# A fitted model's guesses for materials that may not exist (not simulated directly)

ML-RPBE run on NbS₄ (niobium sulfide) (space group P4/mcc, tetragonal), (210) facet finished: H adsorption energy (RPBE) = 0.13 eV
ML-r2SCAN with hybrid band edges run on interface between a-Sn₀.₇Si₀.₃O₂ and Ge (remark: a learned potential made the glass; this method failed a lab check) finished: ΔE_c (insulator relative to the semiconductor) = 0.13 eV
ML-DFT-HSE06 run on Na₃Mg₂BiO₆ (sodium magnesium bismuth oxide) (space group Fddd, orthorhombic), (010) facet, from the bulk band edges finished: ionization energy = 6.27 eV
ML-DFT-r2SCAN run on amorphous B41Si40Hf19 oxide (remark: a learned potential made the glass) finished: zero-frequency dielectric constant = 5.46
ML-DFT-r2SCAN run on Y₃Ni₇B₂ (yttrium nickel boride) (space group R3̄m, rhombohedral) finished: mean linear CTE at 300 K = 11.0 10⁻⁶/K
ML-r2SCAN+rVV10 run on ZrTiS₄ (zirconium titanium sulfide) (space group P3̄m1, trigonal), at a temperature of 300 K finished: k_L (no isotope scattering) = 6.4 W/(m·K)
ML-DFT-HSE06 run on RbK₂CdH₅ (rubidium potassium cadmium hydride) (space group I4/mcm, tetragonal) finished: estimated band gap = 4.11 eV
ML-DFT-r2SCAN run on SrMo₃O₁₀ (strontium molybdenum oxide) (space group P2₁/c, monoclinic) finished: optical dielectric constant calculated with r2SCAN = 4.38
ML-r2SCAN+rVV10 run on Ti₂PTe₂ (space group P3̄c1, trigonal) finished: E_f = -1.01 eV/atom
ML-DFT-r2SCAN run on NdCuSi3 (space group Cmmm) (remark: without LO-TO splitting) finished: top zone-centre optical mode = 439 1/cm
ML-r2SCAN and r2SCAN+rVV10 run on WTc₃Se₄S₄ (space group P3m1, trigonal) finished: static relative permittivity = 12.8
ML-r2SCANh run on Zn₃Mo₂O₉ (zinc molybdenum oxide) (space group R3̄m, rhombohedral) (remark: without LO-TO splitting) finished: top zone-centre optical mode = 1009 1/cm
ML-DFT-r2SCAN run on intermetallic LaSn₃ (space group Pm3̄m, cubic), neutral La vacancy defect, La-rich finished: formation energy = 2.78 eV
ML-DFT-r2SCAN run on V₂₁C₂₀H (space group C2/m, monoclinic) finished: electron-phonon resistivity at 300 K = 55 μΩ-cm
ML-DFT-r2SCAN run on In4Co6Ge15Mo5 (space group R-3) finished: plasma energy ħω_p = 1.61 eV
ML-DFT-r2SCAN run on TiCuGe (titanium copper germanide) (space group P6̄2m, hexagonal), (202̄1) facet finished: surface energy = 1.65 J m-2
ML-DFT-r2SCAN run on amorphous Si47Y44Ta9 oxynitride with 34% N (remark: a learned potential made the glass) finished: estimated electronic gap counting tail states = 3.16 eV
ML-DFT-r2SCAN run on AcInTeO₆ (space group P312, trigonal) finished: effective mass (holes) = 4.4 mₑ
ML-r2SCAN+rVV10 run on amorphous Hf82B18 oxide (remark: a learned potential made the glass) finished: density (d) = 8.49 g cm⁻³
ML-r2SCAN+rVV10 with HSE06 band edges run on Mo(110)–monolayer Bi₂Se₃ interface (remark: this method failed a lab check) finished: Schottky barrier height for electrons = -0.48 eV
ML-r2SCAN with HSE06 band edges run on WNi₄/Ge(110) (remark: this method failed a lab check) finished: Schottky barrier height for electrons = 0.58 eV
ML-DFT-r2SCAN run on InGa₂P₃ (indium gallium phosphide) (space group Cc, monoclinic) finished: E_f = -0.46 eV/atom
ML-r2SCAN with HSE06 band edges run on K₃Ta₂NbB₆O₁₈ (space group Pmn2₁, orthorhombic), interstitial O, Δμ at the growth limit of lowest defect ΔH_f (remark: further charges may be stable) finished: defect formation energy E^f for a mid-gap Fermi level = 1.72 eV
ML-r2SCAN with HSE06 band edges run on Tl₄SeS₅ (space group C2/m, monoclinic), F substitutional on Se (remark: further charges may be stable) finished: (+/0) thermodynamic transition level above the valence band edge = 0.69 eV